{"formula": "manganese vanadium oxide MnVO4", "sg": "I-4, No. 82", "case": "(1 0 0) surface", "xc": "ML-r²SCAN+U", "ionization energy [eV]": 7.47}